{"compound": "Fm-3m Rh(100) on R3m InGaZnO4(11-20)", "method": "ML-r²SCAN+rVV10 with HSE06 band edges", "remark": "this method failed a lab check", "Schottky barrier height for electrons [eV]": 0.4}
{"compound": "a-Al0.65Zr0.35Ox", "method": "ML-r²SCAN+rVV10", "remark": "a learned potential made the glass", "density ρ [g cm⁻³]": 4.1}
{"compound": "TaC(100) contact to LaInO3(100)", "method": "ML-r²SCAN+rVV10 with HSE06 band edges", "remark": "this method failed a lab check", "Schottky barrier height for electrons [eV]": 1.0}
{"compound": "Sr4ZnNiF12", "space_group": "P21", "method": "ML-r²SCAN+U", "effective mass of electrons [m_0]": 25}